These calculated values have been blurred a little, so none is exact

Within approximate r²SCAN, K migration by the interstitial mechanism in ZnS in F-43m (zinc-blende, charge +1) (remark: The lowest form's or the saddle's largest moves, in the smaller cell and then in HSE06, add up to over 0.8 Å, so HSE06's value is less sure) is found to have a migration barrier for 3D diffusion of 0.44 eV. Within approximate r²SCAN, migration of the In_Zn–V_Zn pair in zincblende zinc monoselenide (1- charge state) is found to have a migration barrier for 3D diffusion of 1.18 eV. Within approximate HSE, As migration by the interstitial mechanism in Y2O3 in Ia-3 (bixbyite, charge -1) is found to have a migration barrier for 3D diffusion of 1.16 eV. Within approximate r²SCAN, Al migration by the vacancy mechanism in Sc2O3 in Ia-3 (bixbyite, on Sc's site, paired with a vacancy of Sc, charge -3) is found to have a migration barrier for 3D diffusion of 1.72 eV.